Machine-learning estimates, not calculations

ML-r²SCAN+rVV10 gives P-3m1 HfSe2(0001) on Fdd2 Ba3P4(010) a work of separation of 0.58 J/m².
ML-r²SCAN+rVV10 gives BaAg₅(101̄0) covered by Sb₂Te(0001) a work of separation of 1.16 J/m².
ML-r²SCAN+rVV10 gives P63/mmc Ta2GaC(0001) on Fm-3m TaC(100) a work of separation of 3.97 J/m².
ML-r²SCAN+rVV10 predicts that Sr₃SiO(100) covered by Ba₂ZnAs₂(010) has a work of separation of 0.72 J/m².
ML-r²SCAN+rVV10 predicts that Fm-3m AcH2(110) on C2/m Nb2Se(100) has a work of separation of 1.27 J/m².
ML-r²SCAN+rVV10 gives TeO₂(101) covered by Os(101̄0) (remark: this method failed a lab check: work of separation) a work of separation of 1.51 J/m².
ML-r²SCAN+rVV10 gives AlWO₄(201̄) covered by Sr₂TiO₄(110) a work of separation of 1.55 J/m².
ML-r²SCAN+rVV10 predicts that Fm-3m YB12(111) on Pmmn Cu3Sn(100) has a work of separation of 3.48 J/m².
ML-r²SCAN+rVV10 predicts that LiO(112̄0) covered by SrTiO₃(110) has a work of separation of 1.85 J/m².
ML-r²SCAN+rVV10 predicts that MoC(101̄0) with a Na(110) overlayer (remark: this method has passed no lab check, and failed one on pairs that react) has a work of separation of 1.78 J/m².
ML-r²SCAN+rVV10 gives P-3m1 TiTe2(0001) on Pmn21 Cu3PSe4(010) (remark: this method failed a lab check: work of separation) a work of separation of 0.35 J/m².
ML-r²SCAN+rVV10 predicts that NbGa₃(101) covered by Nb(110) has a work of separation of 3.67 J/m².
ML-r²SCAN+rVV10 gives PtAs₂(100) covered by Sr₃As₄(110) a work of separation of 1.27 J/m².
ML-r²SCAN+rVV10 gives Ta(110) on MgF2(101) (rutile structure) (remark: this method failed a lab check: a work of adhesion's change between two substrates) a work of separation of 0.94 J/m².
ML-r²SCAN+rVV10 predicts that R-3c Cr2O3(0001) on F-43m AlSb(111)B has a work of separation of 2.05 J/m².
ML-r²SCAN+rVV10 predicts that ScNi₂(110) covered by Mo₅Si₃(110) has a work of separation of 4.5 J/m².